Estimates for ideal, clean interfaces

ZrB₂(112̄0) grown on PdSi(011) / ML-predicted r²SCAN+rVV10 / interface separation energy: 3.9 J m-2
Ru(0001) on top of W₂C(111) / ML-predicted r²SCAN+rVV10 (remark: this method has passed no lab check, and failed one on pairs that react) / work of interfacial separation per unit area: 4.53 J m-2
CuFeO₂(011̄2) grown on InGaAs₂(100) [zincblende (110)] / ML-predicted r²SCAN+rVV10 / interface separation energy: 0.65 J m-2
fcc Co(111) grown on hexagonal CdS(101̄0) / ML-predicted r²SCAN+rVV10 (remark: this method failed a lab check: work of separation) / interface separation energy: 1.45 J m-2